magnesium(0001)–arsenene monolayer interface / ML-r2SCAN+rVV10 with HSE06 band edges (remark: this method failed a lab check) / electron barrier: 0.56 eV
magnesium(0001)–zirconium disulfide monolayer interface / ML-r2SCAN+rVV10 with HSE06 band edges (remark: this method failed a lab check) / electron barrier: 0.34 eV
Td-MoTe2–MoSSe monolayer (Se side down) interface / ML-r2SCAN+rVV10 with HSE06 band edges (remark: this method failed a lab check) / electron barrier: 1.07 eV
monolayer GeSe on TiC(100) / ML-r2SCAN+rVV10 with HSE06 band edges (remark: this method failed a lab check) / electron barrier: 1.25 eV
iridium(100)–bismuth oxyiodide monolayer interface / ML-r2SCAN+rVV10 with HSE06 band edges (remark: this method failed a lab check) / electron barrier: -0.34 eV
iridium(110)–antimonene monolayer interface / ML-r2SCAN+rVV10 with HSE06 band edges (remark: this method failed a lab check) / electron barrier: 0.96 eV
monolayer WS2 on PdBi2 / ML-r2SCAN+rVV10 with HSE06 band edges (remark: this method failed a lab check) / electron barrier: 0.34 eV
rhodium(110)–zirconium trisulfide monolayer interface / ML-r2SCAN+rVV10 with HSE06 band edges (remark: this method failed a lab check) / electron barrier: 0.37 eV
cobalt disilicide (111)–palladium disulfide monolayer interface / ML-r2SCAN+rVV10 with HSE06 band edges (remark: this method failed a lab check) / electron barrier: 0.76 eV
monolayer PbI2 on Co(10-10) / ML-r2SCAN+rVV10 with HSE06 band edges (remark: this method failed a lab check) / electron barrier: -0.10 eV
ruthenium(10-11)–hafnium disulfide monolayer interface / ML-r2SCAN+rVV10 with HSE06 band edges (remark: this method failed a lab check) / electron barrier: 0.49 eV
tungsten(110)–bismuth telluride monolayer interface / ML-r2SCAN+rVV10 with HSE06 band edges (remark: this method failed a lab check) / electron barrier: -0.61 eV